CsBaPS4 in Pnma, orthorhombic by ML-r2SCAN and r2SCAN+rVV10 => electronic permittivity 3.96